1. monoclinic CaMgCd2Se4 (No. 7): ML-r2SCAN+rVV10 bulk modulus B_0 46.6 GPa
2. rhombohedral Ti2InB4C2 (No. 160), interchange of one B atom and one Ti atom, charge: 0: ML-r2SCAN energy required to interchange two atoms on nearby lattice sites 4.97 eV
3. monoclinic LaMnGaAsN3 (No. 4), interchange of one Ga atom and one As atom, charge: 0: ML-r2SCAN energy required to interchange two atoms on nearby lattice sites 2.08 eV
4. Y15TaSi16 (Cmm2), (101) surface: ML-RPBE ΔE_ads(COOH) at the RPBE level -1.74 eV
5. monolayer MoTe2 on Pd(111): ML-r2SCAN+rVV10 with HSE06 band edges (remark: this method failed a lab check) electron Schottky barrier 0.87 eV
6. orthorhombic BaCuSc (No. 62): ML-r2SCAN formation enthalpy 0.02 eV per atom
7. Ba7Zr(BO3)6 (R-3): ML-r2SCAN total (electronic + ionic) dielectric constant 12.3
8. tetragonal Ba9TeP4O5 (No. 139): ML-r2SCAN+rVV10 (remark: without LO-TO splitting) highest optical phonon frequency at Γ 498 cm⁻¹
9. rhombohedral Ba3MnThS6 (No. 167), point defect Va(Ba): ML-HSE06 (remark: further charges may be stable) (0/1-) level relative to the valence band maximum 0.39 eV
10. monoclinic Gd(OH)2Cl (No. 11), (10-1) facet, from the bulk band edges: ML-r2SCAN+rVV10 ionization energy 7.07 eV
11. orthorhombic NiPt2Sn6 (No. 71), (101) facet: ML-RPBE RPBE adsorption energy of O 1.05 eV
12. film of ZrNi3 on 6H-SiC(0001): ML-r2SCAN with HSE06 band edges (remark: this method failed a lab check) electron Schottky barrier 1.23 eV